Values estimated by a neural network for possibly hypothetical materials

Formula & Space group & Functional & Remark & Result \\
\hline
TiIr3(100) with a ThNi2(0001) overlayer & - & ML-r2SCAN+rVV10 & this method failed a lab check & interfacial work of separation 5.38 J/m² \\
GaInBa4Sb2P2(01-13) slab & P-3m1 & an ML model of the study of adsorption in HSE06 (starting from r2SCAN's structures) & - & hybrid-DFT (HSE06) adsorption energy for *H -0.20 eV \\
Ti2ZrHfSb2 & I4mm & ML-GGA-PBEsol & - & incompressibility 128 GPa \\
Pnnm FeSe2(101) on P4/nmm LaOF(001) & - & ML-r2SCAN+rVV10 with HSE06 band edges & - & barrier height for holes going from FeSe2 to LaOF 2.12 eV \\
interface between crystalline HfMoC2 and amorphous Al2O3 & - & ML-r²SCAN & a learned potential made the glass & work of adhesion W_ad for rigid separation 1.42 J/m² \\
As(0001)/1L-MoS2 contact & - & ML-r2SCAN+rVV10 with HSE06 band edges & this method failed a lab check & electron barrier height 0.28 eV \\
Co2Si/4H-SiC(000-1) contact & - & ML-r2SCAN with HSE06 band edges & this method failed a lab check & electron barrier height 1.38 eV \\
Ni15Co4Ge(100) slab & P4/mmm & ML-r²SCAN & - & γ_surf 2.39 J/m² \\